formula & functional & remark & total dielectric constant (electronic + ionic) \\
\hline
65.3Ta$_{2}$O$_{5}$·34.7ZnO glass & ML-r²SCAN & a learned potential made the glass & 18 \\
Ge$_{10}$As$_{83}$S$_{7}$ glass & ML-r²SCAN & a learned potential made the glass & 16 \\
38.9Al$_{2}$O$_{3}$·38.9ZrO$_{2}$·12.5GeO$_{2}$·9.7SiO$_{2}$ glass & ML-r²SCAN & a learned potential made the glass & 12 \\
86.9SnO$_{2}$·4.7Ga$_{2}$O$_{3}$·8.4WO$_{3}$ glass & ML-r²SCAN & a learned potential made the glass & 15 \\